Estimates for ideal, clean interfaces

formula & functional & remark & result \\
\hline
Pm-3m TiRu(110) on Pbca ZnSb(100) & estimated r²SCAN+rVV10 & this method failed a lab check: work of separation & work of separation (WoS) 2.5 J/m² \\
tetrapalladium sulfide (100)/LaZn (110) & estimated r²SCAN+rVV10 & - & work of separation (WoS) 3.5 J/m² \\
MnIr (101)/trigonal lanthanum oxide (0001) & estimated r²SCAN+rVV10 & this method failed a lab check: work of separation & work of separation (WoS) 1.5 J/m² \\
tetracalcium trialuminate (100)/CdZnTe2 (001) [zincblende (100)] & estimated r²SCAN+rVV10 & - & work of separation (WoS) 0.7 J/m² \\
magnesium (10-10)/potassium chloride (100) & estimated r²SCAN+rVV10 & this method failed a lab check: work of separation & work of separation (WoS) 0.2 J/m² \\
I4/mcm Mo2B(101) on P63/mmc Er(0001) & estimated r²SCAN+rVV10 & - & work of separation (WoS) 3.8 J/m² \\
Im-3m W(110) on Ima2 Ca2Ga2O5(110) & estimated r²SCAN+rVV10 & this method failed a lab check: work of separation & work of separation (WoS) 1.4 J/m² \\
Pnnm CaBr2(010) on Cmce KO(010) & estimated r²SCAN+rVV10 & - & work of separation (WoS) 0.2 J/m² \\
Pnma IrSi(010) on R-3m As(0001) & estimated r²SCAN+rVV10 & - & work of separation (WoS) 1.6 J/m² \\
SrTl (100)/copper (111) & estimated r²SCAN+rVV10 & - & work of separation (WoS) 2 J/m² \\
Pm-3m LaB6(111) on P4/mmm TiAl(101) & estimated r²SCAN+rVV10 & - & work of separation (WoS) 3.7 J/m² \\
HoTl (111)/NbAu2 (10-10) & estimated r²SCAN+rVV10 & - & work of separation (WoS) 3.4 J/m² \\
I4/mmm Mn3Ga(001) on Pm-3m TmTl(111) & estimated r²SCAN+rVV10 & - & work of separation (WoS) 2.3 J/m² \\
CoPt (101)/Ga4GeO8 (20-1) & estimated r²SCAN+rVV10 & this method failed a lab check: work of separation & work of separation (WoS) 0.5 J/m² \\
rhodium (100)/germanium (100) & estimated r²SCAN+rVV10 & this method failed a lab check: work of separation & work of separation (WoS) 3.3 J/m² \\
rutile-structured silica (100) with a rhodium (111) overlayer & estimated r²SCAN+rVV10 & this method failed a lab check: a work of adhesion's change between two substrates & interfacial cleavage energy 0.4 J/m² \\
Nb2Se9 (001)/CuRhO2 (01-12) & estimated r²SCAN+rVV10 & - & work of separation (WoS) 1.6 J/m² \\
trigonal germanium dioxide (10-10)/RbLaS2 (10-14) & estimated r²SCAN+rVV10 & - & work of separation (WoS) 1.2 J/m² \\
Nb-terminated Nb2AlC (0001) with a lead (111) overlayer & estimated r²SCAN+rVV10 & this method has passed no lab check, and failed one on pairs that react & interfacial cleavage energy 2.7 J/m² \\
R-3m KYS2(10-11) on P-3m1 SrZn2As2(0001) & estimated r²SCAN+rVV10 & - & work of separation (WoS) 0.5 J/m² \\
B-terminated molybdenum diboride (0001) with a vanadium (110) overlayer & estimated r²SCAN+rVV10 & this method has passed no lab check, and failed one on pairs that react & interfacial cleavage energy 6.1 J/m² \\
scandium trialuminide (111)/Ba3P2O8 (0001) & estimated r²SCAN+rVV10 & this method failed a lab check: work of separation & work of separation (WoS) 0.6 J/m² \\
zirconium (0001)/antimony triiodide (0001) & estimated r²SCAN+rVV10 & this method failed a lab check: work of separation & work of separation (WoS) 1.9 J/m² \\
β-MoTe2 (001)/magnesium diboride (10-10) & estimated r²SCAN+rVV10 & - & work of separation (WoS) 1.3 J/m² \\